Estimated by a model fitted to DFT

| Formula | Functional | Remark | Work of separation [J/m²] |
|---|---|---|---|
| Rh(111)/MoSi-terminated Mo$_3$Si(001) | ML-estimated r2SCAN+rVV10 | this method has passed no lab check, and failed one on pairs that react | 4.86 |
| film of Dy(0001) [P6$_3$/mmc] on Ag$_3$Sn(001) [Pmmn] | ML-estimated r2SCAN+rVV10 | - | 2.49 |
| P63/mmc Nb4AlC3(0001) on F-43m ZnSe(111)B | ML-estimated r2SCAN+rVV10 | this method failed a lab check: work of separation | 2.76 |
| film of TiRe(110) [Pm$\bar{3}$m] on Al(100) [Fm$\bar{3}$m] | ML-estimated r2SCAN+rVV10 | - | 4.33 |